Estimated by a model fitted to DFT

Formula  Method  Remark  Work of interfacial separation [J m⁻²]
cubic TiCoSb(110) with a t-HfO2(100) overlayer  ML-r2SCAN+rVV10  -  1.8
orthorhombic CsO(011) with a γ-Ni(100) overlayer  ML-r2SCAN+rVV10  this method failed a lab check: work of separation  0.5